Estimated by a model fitted to DFT

[ML-HSE06] beta-Si3N4, carbon in place of one silicon atom beside boron replacing a silicon atom: energy gain upon B_Si(0) + C_Si(+1) → B_Si–C_Si(+1) = 0.91 eV
[ML-estimated HSE06] silicon, one N atom in an interstitial position with a single Si vacancy as its nearest neighbour: binding energy for v_Si(0) + N_i(0) → v_Si–N_i(0) = 2.83 eV
[surrogate HSE06] wurtzite GaN, P_Ga-W_Ga pair: energy gain upon P_Ga(+2) + W_Ga(+3) → P_Ga–W_Ga(+5) = -2.36 eV
[ML-HSE06] hexagonal La2O3 (space group P-3m1), single Mo atom replacing La immediately neighbouring O at an interstitial site: stabilization energy of the pair in Mo_La(+3) + O_i(0) → Mo_La–O_i(+3) = 0.12 eV
[ML-HSE06] periclase (MgO), N_i defect directly beside As substituting for Mg: binding energy (positive if they attract) (As_Mg(-1) + N_i(-1) → As_Mg–N_i(-2)) = 0.73 eV
[ML-HSE06] bixbyite Y2O3, In replacing an Y atom paired with Ti in place of one Y atom: E_B (neutral) = 0.15 eV
[ML-HSE06] HfO2 (space group Pca21), Ca_Hf substitutional defect as a nearest neighbour of substitutional Mg on the Hf site: binding energy with the Fermi level at mid-gap = -0.57 eV
[ML-estimated HSE06] anatase TiO2, 1NN complex of a vacant O site with the C-on-Ti substitution: binding energy for C_Ti(+1) + v_O(+2) → C_Ti–v_O(+3) = 0.68 eV
[ML-estimated HSE06] molybdenite (MoS2) (space group P63/mmc), complex of lanthanum at a molybdenum site and rhenium substituting for molybdenum: neutral complex dissociation energy = 1.35 eV
[estimated HSE06] baddeleyite (ZrO2), La replacing a Zr atom paired with substitutional Si on the O sublattice: binding energy associated with La_Zr(-1) + Si_O(-1) → La_Zr–Si_O(-2) = 0.14 eV
[ML-estimated HSE06] orthorhombic Si2N2O, complex of substitutional N on the Si sublattice and interstitial Cr: binding energy (positive if they attract) (N_Si(+1) + Cr_i(+1) → N_Si–Cr_i(+2)) = 0.7 eV
[ML-estimated HSE06] bulk hexagonal BN, S atom occupying a N site beside Ga substituting for B: fixed-charge binding energy (q = 0) = 1.63 eV